Surrogate-model predictions

## baddeleyite-type HfO2, F interstitial defect paired with a Na dopant on a Hf site
ML-HSE results
pairing energy (Na_Hf′′′ + F_i′ ⇌ (Na_Hf–F_i)′′′′, positive means attraction): 0.03 eV

## HfZrO4 (Pc), S on O's site next to Ti on Zr's site, an ordered alloy
ML-estimated HSE results
pairing energy (S_O^{••} + Ti_Zr^{×} ⇌ (S_O–Ti_Zr)^{••}, positive means attraction): 0.92 eV